Estimated by a model fitted to DFT

Sr(0001) [P6₃/mmc] grown on MgAg(110) [Pm3̄m] | ML-estimated r²SCAN+rVV10 | work of separation: 1.4 J/m^2
InTe(100) [Fm3̄m] grown on Mg(0001) [P6₃/mmc] | ML-estimated r²SCAN+rVV10 | work of separation: 0.9 J/m^2
ScPt₃(100) [Pm3̄m] grown on Ir₃Ge₇(100) [Im3̄m] | ML-estimated r²SCAN+rVV10 | work of separation: 3.3 J/m^2
Zn(101̄0) [P6₃/mmc] grown on BeO(0001)A [P6₃mc] | ML-estimated r²SCAN+rVV10 (remark: this method failed a lab check: work of separation) | work of separation: 0.9 J/m^2
Cu₃Ge(001) [Pmmn] grown on CsAgO(100) [I4/m] | ML-estimated r²SCAN+rVV10 (remark: this method failed a lab check: work of separation) | work of separation: 0.5 J/m^2
Na₂HgO₂(110) [I4/mmm] grown on AlF₃(101̄4) [R3̄c] | ML-estimated r²SCAN+rVV10 | work of separation: 0.8 J/m^2
Pm-3m ScPt(110) on R-3m KDyS2(10-14) | ML-estimated r²SCAN+rVV10 (remark: this method failed a lab check: work of separation) | work of separation: 1 J/m^2
ScSi(111) [Cmcm] grown on HfN(100) [Fm3̄m] | ML-estimated r²SCAN+rVV10 | work of separation: 2.1 J/m^2